Estimated by a model fitted to DFT

P63/mmc MnBi(10-10) on P63/mmc Zr(10-11); estimated r2SCAN+rVV10; work of separation 2.4 J/m2
Fm-3m Fe3Si(110) on Pm-3m Ca3SnO(110); estimated r2SCAN+rVV10 (remark: this method failed a lab check: work of separation); work of separation 1.3 J/m2
P6/mmm YCu5(0001) on P63/mmc Cd(0001); estimated r2SCAN+rVV10; work of separation 2.4 J/m2
Os(0001) bonded to LaInO3(001) (orthorhombic perovskite structure); estimated r2SCAN+rVV10 (remark: this method failed a lab check: a work of adhesion's change between two substrates); work of separation 2.1 J/m2
TaN(10-10) [P-6m2]/rock-salt PaAs(100) interface; estimated r2SCAN+rVV10; work of separation 2 J/m2
Pt(111) bonded to TiO2(001) (brookite structure); estimated r2SCAN+rVV10 (remark: this method failed a lab check: a work of adhesion's change between two substrates); work of separation 1.2 J/m2
fcc Pb(100)/trigonal La2O3(0001) interface; estimated r2SCAN+rVV10 (remark: this method failed a lab check: work of separation); work of separation 0.4 J/m2
hexagonal Ti2AlC(0001)/orthorhombic RuAs2(001) interface; estimated r2SCAN+rVV10 (remark: this method failed a lab check: work of separation); work of separation 4.5 J/m2
cubic RbH(110)/hexagonal K3Bi(10-10) interface; estimated r2SCAN+rVV10; work of separation 0.3 J/m2
α-Ti3SiC2(0001)/cubic TiN(100) interface; estimated r2SCAN+rVV10; work of separation 3 J/m2
P63/mmc ZrNi3(10-11) on Fddd TiGe2(111); estimated r2SCAN+rVV10; work of separation 3.7 J/m2
Hf(0001) bonded to AlF3(10−10) (rhombohedral trifluoride structure); estimated r2SCAN+rVV10 (remark: this method failed a lab check: a work of adhesion's change between two substrates); work of separation 1.7 J/m2